Output of a DFT surrogate

Formula; Functional; Interfacial energy [J m⁻²]
ZrC/Si (001), with segregated Sn; ML-r2SCAN; 1.1